Output of a DFT surrogate (not simulated directly).

[ML-r2SCAN+rVV10] Bi2Ni2S5 in P21/m, (010) surface: γ_surf = 0.57 J/m²